Rough figures, taken from calculations and perturbed at random

Crystal & Space group & Case & Functional & Result \\
\hline
4H-SiC & P63mc & B on C's site next to F on C's site & approximate hybrid DFT (HSE06) & binding energy for Fermi energy at the conduction band edge (positive means attraction) 0.41 eV \\
Si₂N₂O & Cmc2₁ & complex formed by a N antisite on the O site and Al on the Si site & approximate hybrid DFT (HSE06) & binding energy for Al_Si¹⁻ + N_O¹⁻ ⇌ (Al_Si-N_O)²⁻ (positive means attraction) -2.06 eV \\
aluminum nitride AlN & - & complex formed by Zr on the Al site and Zr on the Al site & approximate hybrid DFT (HSE06) & binding energy for Zr_Al¹⁺ + Zr_Al¹⁺ ⇌ (Zr_Al-Zr_Al)²⁺ (positive means attraction) -0.41 eV \\
diamond (C) & - & complex formed by Si on a lattice site and Ge on a lattice site & approximate hybrid DFT (HSE06) & binding energy for Ge_C⁰ + Si_C⁰ + h⁺ ⇌ (Ge_C-Si_C)¹⁺ (positive means attraction) -2.05 eV \\